{"compound": "YCoSb", "space_group": "P-62m", "method": "ML-DFT-r2SCAN", "phonon-limited resistivity at 300 K [μΩ cm]": 75}
{"compound": "Tb(SO3)Cl", "space_group": "Pnma, No. 62", "method": "ML-DFT-HSE06", "electronic permittivity": 2.8}